formula & space group & method & least unscreened plasma energy over polarisations [eV] \\
\hline
Au-Rh-Ga compound Au2RhGa8 & P4/mmm & ML-r2SCAN & 5.05 \\
CuCoCr2Te6 & Imma & ML-r2SCAN+rVV10 & 2.34 \\
Zr6IrPd & I4/mmm & ML-r2SCAN & 3.25 \\
Sr-Pd-Mn compound Sr2Pd2Mn & Immm & ML-r2SCAN & 2.61 \\
Ca-Mg-Cu compound Ca4Mg3Cu2 & C2/m & ML-r2SCAN & 3.44 \\
Au2Hf7Ni14ScTi24 & I-4m2 & ML-r2SCAN & 1.48 \\
Mg4Hf3As & R-3m & ML-r2SCAN & 2.38 \\
magnesium platinum sulfide (MgPt5S) & P4/mmm & ML-r2SCAN & 2.89 \\
Mg-Ag-Au compound Mg4Ag3Au & R-3m & ML-r2SCAN & 7.95 \\
NbW4 & C2/m & ML-r2SCAN & 6.87 \\
indium tin telluride (In5SnTe3) & P63/mcm & ML-r2SCAN & 3.11 \\
Y-Ti compound YTi2 & Cmcm & ML-r2SCAN & 1.59 \\
V-Co-Pd compound V2Co9Pd & P-4m2 & ML-r2SCAN & 2.93 \\
BC2Ti4 & Cmcm & ML-r2SCAN & 2.32 \\
calcium manganese silicide (CaMn2Si9) & Pmmm & ML-r2SCAN & 1.41 \\
Ir-Ca-Fe compound IrCaFe2 & Cmcm & ML-r2SCAN & 1.77 \\